Estimates, from a fitted model

For each compound: ML-estimated enthalpy of formation [eV/atom]; ML-estimated θ_D [K]
MnCrH₄PtO₈ = -1.31 370
TmTi = -0.04 230
K₂Mo₃P₂O₁₅ = -2.23 330
As₂BaO₆ = -2.03 410
CaSi3 = -0.29 510
titanium(IV) sulfite = -1.90 320
Ho₁₅ScO₂₄ = -3.92 400
strontium bromate = -0.82 260
SnTaF₇ = -3.01 230
La₃CSeBrN₄ = -1.57 270
Cd2Se3O8 (C2/c) = -1.11 250
Li₃CdH₃S₄ = -0.82 260
Rb₄CuCl₆ = -1.85 160
GeCl₃ = -1.03 140
SO₁₂Br₄ = -0.15 210
Al₂Ca₃ClInO₇ = -3.05 430